Properties predicted by machine learning for materials that may not exist (not calculations):

| crystal | space group | case | method | remark | result |
|---|---|---|---|---|---|
| amorphous Co-P-Zr-B (19 at.% P, 15 at.% Zr and 9 at.% B, balance Co) | - | - | ML-r2SCAN | a learned potential made the glass; the modulus is about 15% above a fully relaxed glass's | Young's modulus 166 GPa |
| BaAl3S6 | No. 97 | (110) facet | ML-r2SCAN | - | surface energy 0.26 J/m2 |
| Ta2Se–1L-h-BN interface | - | - | ML-r2SCAN+rVV10 with HSE06 band edges | this method failed a lab check | electron barrier 2.65 eV |
| Mn11Ru4Ga24 | No. 88 | - | ML-r2SCAN | - | bulk modulus 107 GPa |
| TiO2(110) [P42/mnm]/hexagonal MoSe2(0001) | - | - | ML-r2SCAN+rVV10 | this method failed a lab check | work of separation 0.32 J/m² |
| Ca3Al2Si3O12 | Ia-3d | La on Ca's site, in the growth that favours it most | ML-r2SCAN with HSE06 band edges | further charges may be stable | formation energy with Fermi level in mid gap -0.07 eV |
| SrCa3La8H8O20 | No. 49 | - | ML-r2SCAN+rVV10 | - | predicted band gap 4.01 eV |
| Cs4PtH6 | No. 229 | (110) facet | ML-RPBE | - | adsorption energy of C by RPBE 4.22 eV |
| CuScS2 | No. 156 | N_S | ML-r2SCAN with HSE06 band edges | further charges may be stable | transition level above valence band (0/-1) 0.02 eV |
| Mg2CdSe3 | No. 9 | Al_Mg | ML-r2SCAN+rVV10 with HSE06 band edges | further charges may be stable | transition level above valence band (+1/0) 2.86 eV |
| amorphous In-Ga-Se (36 at.% Ga and 21 at.% Se, balance In) | - | - | ML-r2SCAN | a learned potential made the glass | static dielectric constant 25.5 |
| P63/mmc Ru(10-11) on Fm-3m KBr(110) | - | - | ML-r2SCAN+rVV10 with HSE06 band edges | this method failed a lab check | electron barrier 1.76 eV |